compound, symmetry, system, method, remark, result
"interface of Ga0.9375In0.0625N with In0.0625Al0.1875Ga0.75N, pseudomorphic on GaN(10−10)", -, -, ML-HSE06 + spin-orbit coupling, this method failed a lab check, hole barrier from the first layer into the second 0.11 eV
NiAl2S4, P-3m1, "Ne interstitial (Ne_i), in the growth environment that most promotes this defect", ML-r2SCAN+rVV10 with HSE06 band edges, further charges may be stable, formation energy with Fermi level in mid gap 1.17 eV